hexagonal Pd6Sn2Ge in P-6, hexagonal; ML-r²SCAN; plasma frequency: 4.3 eV
cubic Na5Ge3 in P4_132, cubic; ML-r²SCAN; formation energy from the elements: -0.1 eV atom⁻¹
monoclinic K5HfP3 in P2_1/c, monoclinic; ML-HSE06; predicted Eg: 1.9 eV
trigonal Gd4Bi2O9 (10-12) surface in P-3m1, trigonal; ML-r²SCAN; specific surface energy: 0.6 J m⁻²
amorphous Si89Co11 oxynitride with 32% N; ML-r²SCAN (remark: a learned potential made the glass); ε(0): 5.8
Ca2ZnO3 in Pnma, Al on Zn's site; ML-r2SCAN with HSE06 band edges (remark: further charges may be stable); E(+/0) - E_VBM: 4.5 eV
melt-quenched amorphous PbBaSiLaOx (Pb:Ba:Si:La = 60:24:8:8); ML-r2SCAN+rVV10 (remark: a learned potential made the glass); E_form: -2.0 eV atom⁻¹
rhombohedral Rh3Si2 in R-3m, rhombohedral; ML-GGA-PBEsol; formation energy from the elements: -0.8 eV atom⁻¹
β-(AlxGa1−x)2O3 (x = 0.375)–β-AlGaO3 heterointerface on a (001) β-Al1.25In0.25Ga0.5O3 substrate; an ML model of a dielectric-dependent hybrid + SOC (remark: this method failed a lab check); valence band offset ΔEv (positive if lower in β-AlGaO3): 0.1 eV
SrPbHfTiO6 in Immm; ML-r²SCAN; electronic part of the relative permittivity at the r²SCAN level: 5.7
Al0.9375Ga0.0625As0.375Sb0.625–GaSb heterointerface on a (001) Al0.625Ga0.375Sb substrate; ML-HSE06 + SOC (remark: this method failed a lab check); conduction band offset ΔEc (positive if lower in Al0.9375Ga0.0625As0.375Sb0.625): -0.2 eV
Fm-3m KBr(100) on I4/mmm K2MgH4(001); ML-r2SCAN+rVV10 (remark: this method failed a lab check); ideal work of separation: 0.2 J m⁻²